# Values estimated by a neural network for possibly hypothetical materials (not calculations)

[ML-r²SCAN+rVV10 with HSE06 band edges] hexagonal Tm(0001) on antiperovskite K3OI(100) (remark: this method failed a lab check; 4f levels left out): n-type SBH = -0.15 eV
[ML-r²SCAN+rVV10 with HSE06 band edges] P6422 TaSi2(0001) on Fm-3m MgO(100) (remark: this method failed a lab check): n-type SBH = 2.69 eV
[ML-r²SCAN+rVV10 with HSE06 band edges] orthorhombic Ir2Si(010) on chalcopyrite CuAlTe2(110), coincidence cell 2 (remark: this method failed a lab check): n-type SBH = 1.25 eV
[ML-r²SCAN+rVV10 with HSE06 band edges] P-3m1 Ag2F(10-10) on Pnma BaCu2Se2(101), fit 2 (remark: this method failed a lab check): n-type SBH = 1.30 eV
[ML-r²SCAN+rVV10 with HSE06 band edges] Cmcm SrSn(010) on Pnma YF3(010) (remark: this method failed a lab check): n-type SBH = 1.85 eV
[ML-r²SCAN+rVV10 with HSE06 band edges] C2/m NbAs2(001) on Fm-3m GeTe(100) (remark: this method failed a lab check): n-type SBH = 0.33 eV
[ML-r²SCAN+rVV10 with HSE06 band edges] hexagonal SrPd5(10-10) on cubic C(110) (remark: this method failed a lab check): n-type SBH = 4.03 eV
[ML-r²SCAN+rVV10 with HSE06 band edges] orthorhombic W2C(010) on cubic GaSb(110) (remark: this method failed a lab check): n-type SBH = 0.44 eV
[ML-r²SCAN+rVV10 with HSE06 band edges] fcc Al(110) on orthorhombic Sr2In2O5(100) (remark: this method failed a lab check): n-type SBH = 0.17 eV
[ML-r²SCAN+rVV10 with HSE06 band edges] Pm-3n Nb3Pt(110) on R-3m NiBr2(0001) (remark: this method failed a lab check): n-type SBH = 1.05 eV
[ML-r²SCAN+rVV10 with HSE06 band edges] orthorhombic Cr3C2(001) on cubic AgBr(100) (remark: this method failed a lab check): n-type SBH = 0.28 eV
[ML-r²SCAN+rVV10 with HSE06 band edges] hexagonal Zr(10-10) on tetragonal SnF4(001) (remark: this method failed a lab check): n-type SBH = -0.05 eV
[ML-r²SCAN+rVV10 with HSE06 band edges] fcc Ag(100) on cubic BaO(100) (remark: this method failed a lab check): n-type SBH = 1.39 eV
[ML-r²SCAN+rVV10 with HSE06 band edges] tetragonal YSi2(103) on RhS(010) [Pnnm] (remark: this method failed a lab check): n-type SBH = 0.52 eV
[ML-r²SCAN+rVV10 with HSE06 band edges] CsCl-type HoHg(111) on orthorhombic BaPdS2(110) (remark: this method failed a lab check; 4f levels left out): n-type SBH = -0.08 eV
[ML-r²SCAN+rVV10 with HSE06 band edges] B2 HoRh(100) on rhombohedral SmSI(0001) (remark: this method failed a lab check; 4f levels left out): n-type SBH = 0.56 eV
[ML-r²SCAN+rVV10 with HSE06 band edges] I4/mcm Ta2Ni(101) on Pnma La2TiO5(100) (remark: this method failed a lab check): n-type SBH = 0.83 eV
[ML-r²SCAN+rVV10 with HSE06 band edges] I41md NbP(001) on Fm-3m SrS(100) (remark: this method failed a lab check): n-type SBH = 0.37 eV
[ML-r²SCAN+rVV10 with HSE06 band edges] fcc Au(111) on tetragonal InGaP2(112) [zincblende (110)] (remark: this method failed a lab check): n-type SBH = 0.99 eV
[ML-r²SCAN+rVV10 with HSE06 band edges] hexagonal Be(0001) on tetragonal NiF2(101) (remark: this method failed a lab check): n-type SBH = 2.67 eV
[ML-r²SCAN+rVV10 with HSE06 band edges] fcc Rh(111) on orthorhombic antiperovskite Sr3SiO(100) (remark: this method failed a lab check): n-type SBH = 0.76 eV
[ML-r²SCAN+rVV10 with HSE06 band edges] cubic CoSi(100) on hexagonal AlN(11-20) (remark: this method failed a lab check): n-type SBH = 2.74 eV
[ML-r²SCAN+rVV10 with HSE06 band edges] rock-salt InTe(110) on tetragonal CuGaSe2(101) (remark: this method failed a lab check): n-type SBH = 0.60 eV
[ML-r²SCAN+rVV10 with HSE06 band edges] hexagonal CrSb(0001) on SiO2(110) [I-42d] (remark: this method failed a lab check): n-type SBH = 3.01 eV